Machine-learning estimates, not calculations

Formula, Theory, Remark, Result
cubic HoRh(100) deposited on cubic yttrium platinum antimonide (100), ML-predicted r2SCAN+rVV10, this method failed a lab check: work of separation, work of separation per unit area 2.98 J m-2
hexagonal Hf5Ge3(0001) deposited on hexagonal Zr5Al3C(0001), ML-predicted r2SCAN+rVV10, -, work of separation per unit area 4.61 J m-2
hexagonal BaAg5(10-10) deposited on cubic TiW(100) [bcc (100)], ML-predicted r2SCAN+rVV10, -, work of separation per unit area 2.51 J m-2
rhombohedral PtCoO2(01-12) deposited on hexagonal titanium diboride (10-11), ML-predicted r2SCAN+rVV10, -, work of separation per unit area 2.87 J m-2
cubic PtAl(110) deposited on monoclinic Pt3Si(10-1), ML-predicted r2SCAN+rVV10, -, work of separation per unit area 3.46 J m-2
cubic TiRu(111) deposited on hexagonal magnesium(0001), ML-predicted r2SCAN+rVV10, -, work of separation per unit area 2.95 J m-2
C2/m Nb2Se(001) on I4/mmm Sr4As2O(001), ML-predicted r2SCAN+rVV10, this method failed a lab check: work of separation, work of separation per unit area 0.76 J m-2
lithium(110) in contact with N-terminated tantalum nitride (11−21) (ε-TaN type), ML-predicted r2SCAN+rVV10, "this method has passed no lab check, and failed one on pairs that react", interface separation energy 2.55 J m-2
cubic Mg3NF3(100) deposited on tetragonal silver aluminum sulfide (101), ML-predicted r2SCAN+rVV10, -, work of separation per unit area 0.82 J m-2
orthorhombic nickel monoboride (010) deposited on cubic sodium hydride (100), ML-predicted r2SCAN+rVV10, this method failed a lab check: work of separation, work of separation per unit area 0.87 J m-2
hexagonal Y5Ge3(10-10) deposited on monoclinic barium bismuthate (10-1), ML-predicted r2SCAN+rVV10, this method failed a lab check: work of separation, work of separation per unit area 4.57 J m-2
rhombohedral diyttrium carbide (0001) deposited on hexagonal dysprosium(10-11), ML-predicted r2SCAN+rVV10, -, work of separation per unit area 1.8 J m-2
hexagonal Nb2AlC(0001) deposited on cubic yttrium dodecaboride (110), ML-predicted r2SCAN+rVV10, -, work of separation per unit area 5.19 J m-2
rhombohedral nickel subsulfide (10-11) deposited on tetragonal PaAs2(001), ML-predicted r2SCAN+rVV10, -, work of separation per unit area 1.94 J m-2
tetragonal NbIr(110) deposited on trigonal Co2AlSi2(0001), ML-predicted r2SCAN+rVV10, -, work of separation per unit area 4.27 J m-2
R-3m Bi(01-12) on P21/c NdPO4(010), ML-predicted r2SCAN+rVV10, this method failed a lab check: work of separation, work of separation per unit area 0.24 J m-2
Fd-3m LaPt2(110) on R-3m Ba3As2O8(01-12), ML-predicted r2SCAN+rVV10, this method failed a lab check: work of separation, work of separation per unit area 1.3 J m-2
hexagonal chromium aluminum carbide (0001) deposited on tetragonal BaNb4O6(001), ML-predicted r2SCAN+rVV10, -, work of separation per unit area 2.14 J m-2
P63/mmc Ho(0001) on Fm-3m HfO2(111), ML-predicted r2SCAN+rVV10, this method failed a lab check: work of separation, work of separation per unit area 2.14 J m-2
trigonal barium zincate (01-12) deposited on rhombohedral CuRhO2(01-12), ML-predicted r2SCAN+rVV10, -, work of separation per unit area 1.8 J m-2
tetragonal gold(I) bromide (001) deposited on cubic zinc telluride (110), ML-predicted r2SCAN+rVV10, -, work of separation per unit area 0.19 J m-2
I4/mcm Hf2Si(211) on P63/mmc Zn(0001), ML-predicted r2SCAN+rVV10, -, work of separation per unit area 2.55 J m-2
hexagonal magnesium(0001) deposited on cubic ZrMo2(100), ML-predicted r2SCAN+rVV10, -, work of separation per unit area 2.41 J m-2
cubic potassium zinc fluoride (100) deposited on rhombohedral gallium germanium telluride (0001), ML-predicted r2SCAN+rVV10, -, work of separation per unit area 0.34 J m-2
cubic ErMg(111) deposited on hexagonal holmium(0001), ML-predicted r2SCAN+rVV10, -, work of separation per unit area 2.41 J m-2
cubic platinum(100) deposited on rhombohedral LiRhO2(10-14), ML-predicted r2SCAN+rVV10, this method failed a lab check: work of separation, work of separation per unit area 2.1 J m-2
cubic HoHg(100) deposited on cubic TmAu(100), ML-predicted r2SCAN+rVV10, -, work of separation per unit area 3.26 J m-2
cubic PdGa(100) deposited on cubic strontium sulfide (100), ML-predicted r2SCAN+rVV10, this method failed a lab check: work of separation, work of separation per unit area 0.76 J m-2
tetragonal Ba2ZrO4(001) deposited on orthorhombic dicesium trisulfide (110), ML-predicted r2SCAN+rVV10, -, work of separation per unit area 0.24 J m-2
orthorhombic silver copper sulfide (001) deposited on cubic sodium oxide (111), ML-predicted r2SCAN+rVV10, -, work of separation per unit area 0.82 J m-2
potassium(110) in contact with orthorhombic perovskite-structured lanthanum gallate (100), ML-predicted r2SCAN+rVV10, this method failed a lab check: a work of adhesion's change between two substrates, interface separation energy 0.76 J m-2
hexagonal vanadium diboride (10-12) deposited on cubic neodymium monoselenide (100), ML-predicted r2SCAN+rVV10, -, work of separation per unit area 2.36 J m-2